Calculated results with some random noise added

approximate HSE gives vanadium (V, which isn't a vacancy) on Si's site next to interstitial H in 4H-SiC in P63mc a transition level above valence band (-1/-2) of 2.56 eV.
approximate HSE predicts that a defect pair of a Sc-for-Al substitution and a vacancy on the N sublattice in 2H-AlN has a transition level above valence band (+3/+2) of 0.78 eV.
approximate HSE predicts that Sr on Hf's site next to Ta on Hf's site in HfO2 in Pca21 has a transition level above valence band (-1/-2) of 4.67 eV.
approximate HSE predicts that a defect pair of a Ga-for-In substitution and interstitial F in c-In₂O₃ (remark: Ga_In–F_i can rearrange into a lower defect) has a transition level above valence band (0/-1) of 1.17 eV.
approximate HSE predicts that a P-for-N substitution in wurtzite GaN has a transition level above valence band (+1/0) of 0.04 eV.
approximate HSE gives a defect pair of a La-for-Hf substitution and an Y-for-Hf substitution in ordered Hf₀.₅Zr₀.₅O₂ in Pc, No. 7 (an ordered alloy) a transition level above valence band (0/-2) of 1.05 eV.
approximate HSE gives a defect pair of a W-for-In substitution and a vacancy on the Zn sublattice in ZnGaInO₄ in P2/m, No. 10 (an ordered alloy) a transition level above valence band (+1/0) of 2.88 eV.
approximate HSE gives a vacancy on the O sublattice in quartz-type GeO₂ (remark: at or just beyond a band edge in HSE06) a transition level above valence band (0/-1) of 6.02 eV.
approximate HSE predicts that a defect pair of substitutional O and substitutional O in cubic diamond (C) has a transition level above valence band (-1/-2) of 4.84 eV.
approximate HSE predicts that a defect pair of a vacancy on the Si sublattice and interstitial O in beta-Si₃N₄ (remark: v_Si–O_i(-1) can rearrange into a lower defect; v_Si–O_i(-2) can rearrange into a lower defect; v_Si–O_i can rearrange into a lower defect) has a transition level above valence band (-1/-2) of 1.85 eV.
approximate HSE gives a defect pair of a Ge-for-Al substitution and a Si-for-Al substitution in sapphire (Al₂O₃) a transition level above valence band (+2/0) of 5.19 eV.
approximate HSE gives a defect pair of a Fe-for-Ga substitution and a Si-for-Ga substitution in beta-Ga₂O₃ a transition level above valence band (+1/0) of 3.22 eV.